compound  functional  density [g/cm³]
a-As₁₇Si₈Se₅₆S₁₉  an ML model of a learned potential  3.5